None of the values below was calculated or measured; each is a machine-learned estimate of what the named method would yield. Some random noise has been added.

For the Na interstitial at the interface of GdSi2 on Ge(100) (remark: an idealized interface), ML-r2SCAN gives the segregation energy (negative when the best interface site is more stable than a site inside the semiconductor) as -1.5 eV.
The ML-r2SCAN result for the segregation energy (final minus initial energy as the dopant leaves the semiconductor interior for the best interface site) of an interstitial Hf atom at the buried interface of a-ErLaO3-covered Si(100) (remark: an idealized interface; a learned potential made the glass) is about -7.30 eV.
For a pair made of an iron interstitial defect and a substitutional molybdenum dopant (Fe_i–Mo_Ge) in α-Ge, the ML-HSE06 binding energy (positive if they attract) (between neutral defects) is about 2.17 eV.
According to ML-HSE06, the association energy for neutral defects (positive = bound) for the Cu–Nb complex (Cu_{i}–Nb_{i}) in rhombohedral lanthanum aluminium oxide equals 0.7 eV.
According to ML-r2SCAN, the interface segregation energy for interstitial N located at the Si(110)/Al (fcc) boundary (remark: an idealized interface) equals -2.0 eV.
At the ML-HSE06 level, the total complex binding energy (summed formation energies of the neutral constituents minus that of the neutral cluster) for a vacancy whose nearest neighbours include two Sn and two C in Si-I is about 2.64 eV.
For a system consisting of a defect pair of Fe on the Si site and Y on the Si site in zinc blende SiGe (chemically ordered alloy), the ML-HSE06 binding energy (positive if they attract) (between neutral defects) is 1.15 eV.
The ML-HSE06 functional places the binding energy Eb (> 0 is attractive) for neutral pair from neutral constituents for the complex formed by the tungsten interstitial and substitutional lithium in diamond cubic elemental silicon (#227) at 2.7 eV.
If you need the binding energy (positive if they attract) (between neutral defects) for the B_i-Ag_Si associate in zinc-blende Si0.5Ge0.5 (ordered alloy), ML-HSE06 gives about 2.40 eV.
The ML-HSE06 value of the pairing energy for neutral pair from neutral constituents (positive if bound) for S incorporated on the O sublattice complexed with Li incorporated on the Ga sublattice in monoclinic Ga2O3 is about 1.11 eV.
The ML-HSE06 data give the pairing energy for neutral pair from neutral constituents (energy cost of separating the pair) for the Zr-Zn pair (Zr_i–Zn_Ge) in zincblende Si0.5Ge0.5 (F-43m, ordered mixed crystal) as 2.41 eV.
With exchange and correlation described by ML-r2SCAN, the interfacial dopant segregation energy for Co at an interstitial site at the interface of Si(111) with an overlayer of Ir2Si (Co2Si type) (remark: an idealized interface) is -1.4 eV.
For the association energy for neutral defects (> 0 is attractive) for a defect pair of a vanadium-for-Si substitution and a Fe-for-Ge substitution in zincblende Si<sub>0.5</sub>Ge<sub>0.5</sub> (ordered alloy), the ML-HSE06 value is 2.41 eV.
For a substitutional B atom at the interface of a-Ti0.8B0.2O1.63N0.18 on SiGe(100) (remark: an idealized interface; a learned potential made the glass), the interfacial segregation energy expected from ML-r2SCAN is about -0.2 eV.
Evaluating the interfacial work of separation for the Sn(100)/V-terminated 211 MAX-structured V2AlC(0001) interface with Zr at 0.75 monolayer coverage (remark: not checked against measurements) with ML-r2SCAN gives 2.7 J/m2.
The predicted pair binding energy (energy cost of separating the pair) for neutral pair from neutral constituents for the H-Be pair (H<sub>i</sub>–Be<sub>Si</sub>) in zinc-blende Si<sub>0.5</sub>Ge<sub>0.5</sub> (an ordered alloy), using ML-HSE06, is 1.8 eV.
ML-r2SCAN | C40-structured TaSi2(11-21) coated with Au(111), with a sheet density of 1.0e15 Ti atoms per cm² at the boundary (remark: not checked against measurements) | relaxed separation work (lower of the values for leaving the impurity on the film or on the substrate) | 3.7 J/m2
We consider a cluster of one Ga substituted next to a vacancy in diamond cubic Si (Fd-3m) after capturing interstitial vanadium, for which the ML-HSE06 neutral-interstitial binding energy is about 2.6 eV.
